Machine-learning estimates, not calculations

Calculations on Mo3Te4 (10-11) [R-3] deposited on PtS (001) [P4_2/mmc] with estimated r2SCAN+rVV10 (remark: this method failed a lab check: work of separation) yield a work of interfacial separation of 0.69 J m-2.